Rough figures, taken from calculations and perturbed at random

[approximate HSE06] diamond-cubic Ge in Fd-3m, no. 227, Al-Sb pair (Al_Ge–Sb_Ge): complex binding energy for EF at the CBM (positive = bound) = 0.19 eV